two-layer CrTe5 | ML-r2SCAN+rVV10 (remark: this method failed a lab check) | work of separation: 0.366 J/m²